Estimates from a network trained on simulations for materials that may not exist (not first-principles results)

[ML-r2SCAN+rVV10] KBa2Na3Cu4O6 (P3): mean electron mass = 0.81 electron masses